Formula  Space group  Functional  Average electron effective mass [m_0]
La3YV4O16  C222  ML-r2SCAN meta-GGA  1.35